Source of all values: a machine-learned model estimating the named method's output, not calculations or measurements. Some random noise has been added.

System: the W_i defect held at a vacancy with three In on neighbouring lattice sites in Si; functional: ML-hybrid DFT (HSE06); sequential binding energy (energy with which the preformed neutral cluster holds one further neutral interstitial): about 1.41 eV.
With the ML-hybrid DFT (HSE06) functional, the stepwise interstitial binding energy for diamond cubic Si (Fd-3m) containing an extra H atom between lattice sites attached to the dopant-decorated vacancy Bi4V (remark: all defects neutral) works out to 0.67 eV.
Next is the defect in diamond-cubic Ge (Fd-3m) made by adding an extra Mn atom between lattice sites to the dopant-decorated vacancy GaV (remark: all defects neutral), where ML-hybrid DFT (HSE06) puts the stepwise interstitial binding energy at 3.7 eV.
For the interstitial detachment energy (cost of moving the added interstitial far from the cluster, all species neutral) of the Cu_i defect bound to a vacancy whose nearest neighbours include four As in diamond-cubic Ge (#227), ML-hybrid DFT (HSE06) yields 2.9 eV.
Checked the ML-hybrid DFT (HSE06) cluster binding energy (isolated neutral vacancy and dopants minus the neutral cluster) for a vacancy with four B on neighbouring lattice sites in silicon (Si) and got 2.7 eV.
